Estimated by a model fitted to DFT

[ML-DFT-r2SCAN] zinc-blende ZnS, diffusion of interstitial Ta, q = +3: migration barrier = 1.36 eV
[estimated DFT-r2SCAN] wurtzite BeO, V_Be-mediated Hf_Be diffusion, q = 0: migration barrier = 2.45 eV
[ML-estimated DFT-r2SCAN] bixbyite In2O3, diffusion of interstitial Cr, q = +4: migration barrier = 1.56 eV
[ML-estimated DFT-r2SCAN] LaAlO3 (R-3c), Ge migration by the interstitial mechanism, rhombohedral, charge +4: migration barrier = 1.78 eV
[ML-predicted DFT-r2SCAN] fluorite-type CaF2, diffusion of interstitial O, q = +2: migration barrier = 0.89 eV
[ML-predicted DFT-r2SCAN] polar orthorhombic HfO2, diffusion of interstitial Ti, q = +1: migration barrier = 2.47 eV
[ML-DFT-r2SCAN] AlAs, diffusion of interstitial La, q = +3: migration barrier = 1.75 eV
[surrogate DFT-r2SCAN] rock-salt TiC, V_C-mediated Pd_C diffusion: migration barrier = 4.35 eV
[estimated DFT-r2SCAN] rhombohedral LiTaO3, diffusion of interstitial B, q = +1: migration barrier = 1.22 eV
[estimated DFT-HSE06] Ga2O3 (C2/m), N migration by the interstitial mechanism, β-phase, charge +5: migration barrier = 1.73 eV
[estimated DFT-HSE06] zinc-blende BAs, diffusion of interstitial Ta, q = +3: migration barrier = 2.58 eV
[estimated DFT-r2SCAN] zircon-type ZrSiO4, diffusion of interstitial Sb, q = +3: migration barrier = 1.53 eV
[ML-predicted DFT-HSE06] Y3Al5O12 (Ia-3d), Ga migration by the interstitial mechanism, garnet, charge +1: migration barrier = 0.65 eV
[ML-DFT-r2SCAN] C54 TiSi2, V_Si-mediated Zn_Si diffusion: migration barrier = 1.06 eV
[ML-predicted DFT-r2SCAN] rutile SnO2, diffusion of interstitial Mo, q = +4: migration barrier = 1.33 eV
[ML-DFT-r2SCAN] GaP, diffusion of interstitial Pt, q = 0: migration barrier = 0.65 eV
[surrogate DFT-r2SCAN] orthorhombic Si2N2O, diffusion of interstitial Co, q = +2: migration barrier = 0.39 eV
[estimated DFT-HSE06] tetragonal ZrO2, diffusion of interstitial Pd, q = +2: migration barrier = 2.25 eV
[ML-predicted DFT-r2SCAN] C (Fd-3m), Cr migration by the interstitial mechanism, diamond-cubic, charge +2: migration barrier = 2.38 eV
[ML-estimated DFT-HSE06] GeO2 (P42/mnm), Sb migration by the interstitial mechanism, rutile, charge +5: migration barrier = 1.96 eV
[surrogate DFT-HSE06] Ge, V_Ge-mediated Sb_Ge diffusion, q = -1: migration barrier = 0.94 eV
[estimated DFT-r2SCAN] MoS2 (P63/mmc), O migration by the interstitial mechanism, bulk 2H, charge 0: migration barrier = 1.36 eV
[estimated DFT-r2SCAN] bixbyite Sc2O3, diffusion of interstitial Fe, q = +3: migration barrier = 1.65 eV
[surrogate DFT-HSE06] AlN (P63mc), As migration by the interstitial mechanism, wurtzite, charge +3: migration barrier = 1.64 eV
[ML-estimated DFT-r2SCAN] β-Si3N4, diffusion of interstitial Pd, q = +2: migration barrier = 0.47 eV
[ML-DFT-r2SCAN] cuprite Cu2O, diffusion of interstitial Mo, q = +2: migration barrier = 1.07 eV
[surrogate DFT-r2SCAN] MgO, V_Mg-mediated Y_Mg diffusion, q = -1: migration barrier = 2.85 eV
[surrogate DFT-r2SCAN] rhombohedral YOF, diffusion of interstitial C, q = 0: migration barrier = 1.35 eV
[estimated DFT-r2SCAN] WSe2 (P63/mmc), Sb migration by the interstitial mechanism, bulk 2H, charge -1: migration barrier = 1.16 eV
[ML-predicted DFT-r2SCAN] Al2O3 (R-3c), Ta migration by the interstitial mechanism, corundum, charge 0: migration barrier = 2.19 eV
[surrogate DFT-r2SCAN] TiO2 (I41/amd), Fe migration by the vacancy mechanism, anatase, on Ti's site, paired with a vacancy of Ti, charge -3: migration barrier = 2.34 eV
[ML-predicted DFT-r2SCAN] bcc Ta, V_Ta-mediated Mg_Ta diffusion: migration barrier = 0.82 eV